At the ML-r2SCAN level, Fe5 Li5 O12 Zn2 (space group C2, no. 5) shows an energy gain of the FM state over the most stable alternative spin configuration of -102 meV per magnetic atom.
According to ML-r2SCAN, C2 Ni1 O6 Rb2 (space group C2/m, no. 12) has a D_calc of 3.88 g/cc.
According to ML-r2SCAN + spin-orbit coupling, As1 Cs3 F8 I6 (space group P4/mmm, no. 123) has a spin-splitting coefficient αCB of 0.0000 eV Å.
According to ML-HSE06, H1 O9 Sr2 V3 (space group P2₁/m, no. 11) has an electronic part of the polarisability (αel) of 21.4 Å³ per formula unit.
At the ML-r2SCAN shifted to the HSE06 gap level, Cr3 Gd2 H3 N4 (space group I4₁md, no. 109) shows a refractive index at 589 nm of 3.70.
According to ML-r2SCAN, Ag3 Au10 Cu4 In2 (space group Pm, no. 6) has an average interband dielectric loss factor ε″ over the 800–2500 nm band of 35.4.
According to ML-r2SCAN+rVV10, As1 Ba3 Be1 Sb2 (space group P4₁, no. 76) has an estimated direct band gap of 0.70 eV.
At the ML-r2SCAN level, Y2Ni2O7 (space group Pmn21) shows a site magnetic moment (max.) of 1.06 μB.